formula & space group & method & predicted electronic band gap [eV] \\
\hline
Cd$_6$In$_3$Si$_3$Sb$_{24}$Os$_2$Au$_3$ & P2$_1$ & ML-DFT-r2SCAN & 0.27 \\
FeCo$_7$Pt$_2$Rh$_{10}$ & P$\bar{4}$m2 & ML-DFT-r2SCAN & 0.00 \\
AuAl$_2$Ge$_2$ & P4/mbm & ML-DFT-r2SCAN & 0.00 \\
Ba$_2$CdP$_2$ & Cmc2$_1$ & ML-r2SCAN+rVV10 & 1.03 \\
Sc$_{12}$TiGa$_3$ & P31m & ML-DFT-r2SCAN & 0.00 \\
Cd$_6$Ga$_3$B$_5$Se$_{12}$S$_3$ & I4/mmm & ML-r2SCAN+rVV10 & 1.22 \\
Ra$_3$TeO$_6$ & P2$_1$/c & ML-DFT-r2SCAN & 3.72 \\
InSi$_2$Te$_3$AuSe$_2$ & P2$_1$/c & ML-DFT-r2SCAN & 1.22 \\